Formula & Symmetry & Method & ΔH$_{f}$ [eV per atom] \\
\hline
Y$_{6}$Al$_{3}$O & #11 & ML-r2SCAN+rVV10 & -0.9 \\